Estimates, from a fitted model

For each compound: ML-estimated shear modulus [GPa]; ML-estimated Debye characteristic temperature [K]
Hf6O (P-31m) is 62 229
ErB2Ge2 is 68 389
O$_7$Pr$_4$S is 52 369
Ba$_2$Mn$_9$O$_{22}$SiW$_3$ is 51 397
Ce$_2$Cu$_2$Ge$_3$ is 48.0 292
Al$_2$BaGd$_2$O$_7$ is 94 506
HZnF3 is 29.9 408